Output of a DFT surrogate (not simulated directly)

- GaAs1−xPx (x = 0.125)/InxGa1−xP (x = 0.8125) heterostructure grown on InP(110): ML-HSE06+SOC estimated energy gap of GaAs0.875P0.125 0.527 eV